# Machine-learning estimates

* amorphous SiO2/HfO2 with an oxide layer of 75% Ce and 25% Ac: ML-DFT (r2SCAN) (remark: a learned potential made the glass; this method failed a lab check; the HfO2 is largely crystalline) threshold voltage shift -0.51 V